Read every value below as a machine-learned estimate of what the stated method would give, not as a calculation or measurement. Some random noise has been added.

Q: What is the ML-predicted hybrid DFT (HSE06) pair binding energy (neutral defects, energy released on pairing) for a nearest-neighbor Re_{Ga}–Ti_{Ga} pair in monoclinic Ga2O3? A: 0.2 eV.
The segregation energy (energy change on moving the dopant from inside the semiconductor to its most stable interface site) that ML-predicted DFT (r2SCAN) assigns to sulfur at a site normally held by Si at the interface between VGe2 and SiGe(110) (remark: an idealized interface) is -2.5 eV.
The predicted interfacial segregation energy for nitrogen at a site normally held by Ge where Cd meets Ge(001) (remark: an idealized interface), using ML-predicted DFT (r2SCAN), is -1.20 eV.
Next is an overlayer of W(110) on NbB(010) (CrB structure) with a sheet density of 1.1e15 hydrogen atoms per cm² at the buried interface (remark: this method has passed no lab check, and failed one on pairs that react), where ML-predicted r²SCAN+rVV10 puts the work of adhesion (energy per area to part the interface into relaxed surfaces, leaving the impurity where the energy is lower) at 4.0 J m⁻².
